README: all listed values are machine-learned estimates of what the stated method would give and should not be cited as calculations or measurements. Some random noise has been added.

Within ML-predicted HSE06, the complex binding energy (energy cost of separating the pair) for neutral pair from neutral constituents for the F-vacancy pair (F$_\text{i}$–V$_\text{N}$) in c-BN comes to 12.43 eV.
The value we adopt for the ML-predicted HSE06 complex binding energy (energy released on pairing) for neutral pair from neutral constituents of the vacancy–Ru complex (V_O–Ru_Zr) in monoclinic ZrO2 is about 3.13 eV.
Checked the ML-predicted HSE06 binding energy Eb (> 0 is attractive) for neutral pair from neutral constituents for the tungsten-scandium pair (W_i–Sc_i) in 3C-silicon carbide (F-43m, #216) and got about 2.8 eV.
Checked the ML-predicted HSE06 Eb (neutral pair from neutral constituents, isolated defects minus complex) for a defect pair of interstitial sulfur and a zirconium dopant on a boron site in cubic boron arsenide (F-43m) and got 3.6 eV.
With the ML-predicted HSE06 functional, the binding energy (positive if they attract) (between neutral defects) for a defect pair of a Sc substitutional on Mg and a Bi substitutional on O in MgO works out to 3.7 eV.
For the E_b for neutral defects (energy cost of separating the pair) for the (H_i–Pd_B) defect complex in hexagonal BN, the ML-predicted HSE06 value is 3.1 eV.
